# Predictions of a model fitted to DFT for real and hypothetical materials (not calculations)

When CuIr₄Sc₅ [P4/mmm, No. 123] is calculated with ML-r2SCAN, the optical absorption per unit volume of a small spherical particle in water between 400 and 700 nm is 23.0 μm²/μm³.
When In₂Te₂Se [I4₁md, No. 109] is calculated with ML-HSE06, the optical anisotropy Δn is 0.063.
When Tl₂SOF₄ [Cmcm, No. 63] is calculated with ML-r2SCAN+rVV10, the n-type DOS effective mass is 1.91 m_0.
We ran ML-r2SCAN+rVV10 on Sm₂O₂Se (011̄1) (P3̄m1) on top of Co₃O₄ (100) (Fd3̄m) and found that its minimum distance across the interface d_min is 1.88 Å.
When chekhovichite (Bi₂Te₄O₁₁) is calculated with ML-r2SCAN, the normal-incidence reflectance below the band gap is 0.143.
We ran ML-r2SCAN+rVV10 on SrIn₂O₄ (001) (Pnma) on top of LaCuO₂ (011̄2) (R3̄m) and found that its minimum distance across the interface d_min is 2.23 Å.
When Ag (111) (Fm3̄m)/IrSb₃ (110) (Im3̄) is calculated with ML-r2SCAN+rVV10 with HSE06 band edges (remark: this method failed a lab check), the p-SBH is -0.11 eV.
When Ag₃GaPt₄Ba₂ [P4̄m2, No. 115] is calculated with ML-r2SCAN, the resistivity–mean free path product (ρλ) is 25.4 ×10⁻¹⁶ Ω m².
We ran ML-r2SCAN on MoTiFr₂O₆ [R3, No. 146] and found that its cohesive energy E_c including the spin-orbit interaction is 5.35 eV/atom.
When Zn₂Li₃SbO₆ [C2/m, No. 12] is calculated with ML-r2SCAN, the estimated slope of the minimum direct gap vs. ln(V/V_0) is -4.43 eV.
We ran ML-r2SCAN+rVV10 on Bi₃La₆SbTe₂ [C2/m, No. 12] and found that its elastic modulus (E) is 80 GPa.
We ran ML-r2SCAN on Ru₄PdAg₂Co₂Y₆ [Immm, No. 71] and found that its volume per atom is 19.7 Å^3/atom.
We ran ML-r2SCAN+rVV10 on WLa₂CBi [P4/mmm, No. 123] and found that its cohesive energy E_c including the spin-orbit interaction is 5.66 eV/atom.
We ran ML-r2SCAN on a-Fe₀.₅₁W₀.₂₃B₀.₂₆ (remark: a learned potential made the glass) and found that its average number of nearest neighbors per atom is 12.0.
When ZnPd₂Si [Pmma, No. 51] is calculated with ML-r2SCAN, the optical absorption per unit volume of a small spherical particle in water between 700 and 1350 nm is 5.26 μm²/μm³.
We ran ML-r2SCAN+rVV10 on CdTl₂I₄ [I4̄2m, No. 121] and found that its vibrational contribution to the free energy at 100 K is -4.0 meV atom⁻¹.